Task: estimate the ML-G0W0 with spin-orbit coupling result for Cs2Mo5O16 in C2/c.
Answer: estimated E_gap 5.10 eV

Task: estimate the ML-HSE result for Y4ZrSc3Ge4 in R3.
Answer: estimated E_gap 0.00 eV

Task: estimate the ML-HSE result for As7Ca3Mg8Na2P in Cc.
Answer: estimated E_gap 2.07 eV

Task: estimate the ML-DD-r2SCANH with spin-orbit coupling result for F4NiSr in Cmc21.
Answer: estimated E_gap 8.78 eV

Task: estimate the ML-PBE0 result for Ca2Na3O12Ru3Sb in P-1.
Answer: estimated E_gap 2.48 eV

Task: estimate the ML-HSE result for PuSe2 in P63/mmc.
Answer: estimated E_gap 0.00 eV

Q: What does ML-HSE give for CrS2Se4W2 in Pc?
A: The estimated E_gap is 0.18 eV.

Q: What does ML-G0W0 with spin-orbit coupling give for AgI2Na in R-3m?
A: The estimated E_gap is 3.80 eV.

Q: What does ML-HSE give for Mn2O4Ti in Pnma?
A: The estimated E_gap is 3.53 eV.

Task: estimate the ML-GW (G0W0@r2SCAN) result for Fr4O11Sc6 in Fmm2.
Answer: estimated E_gap 5.07 eV

Q: What does ML-HSE give for Li2NaPaSe4 in P2/m?
A: The estimated E_gap is 2.08 eV.

Q: What does ML-HSE give for CH10Cl3CaIO2 in P21/c?
A: The estimated E_gap is 5.91 eV.

Task: estimate the ML-G0W0 with spin-orbit coupling result for S4SiTh in Pnn2.
Answer: estimated E_gap 3.52 eV

Task: estimate the ML-HSE result for AcKSe4Si in P21/m.
Answer: estimated E_gap 3.06 eV

Q: What does ML-GW (G0W0@HSE06) give for CsRbTe3Th in Cmcm?
A: The estimated E_gap is 3.19 eV.

Task: estimate the ML-HSE result for Sr11In4Cu3N7 in Immm.
Answer: estimated E_gap 0.00 eV

Task: estimate the ML-HSE result for AgBiO6Si2 in C2/c.
Answer: estimated E_gap 4.34 eV

Task: estimate the ML-HSE result for Ca2NbO6Sc in C2/c.
Answer: estimated E_gap 4.84 eV

Task: estimate the ML-HSE result for N3Pd16SbTe2 in C2/m.
Answer: estimated E_gap 0.00 eV

Task: estimate the ML-HSE result for CuInSe3Zn in Cm.
Answer: estimated E_gap 0.98 eV

Task: estimate the ML model of an optimally tuned hybrid with spin-orbit coupling result for BaSe7Tl4 in P4212.
Answer: estimated E_gap 1.12 eV

Task: estimate the ML-HSE result for MgO6PdPt2 in Cmmm.
Answer: estimated E_gap 2.19 eV

Task: estimate the ML-HSE06+D3 result for Ga2N4SiZn in Pmn21.
Answer: estimated E_gap 4.16 eV

Q: What does ML-HSE give for Mn3NiTiZn3 in I4/mmm?
A: The estimated E_gap is 0.00 eV.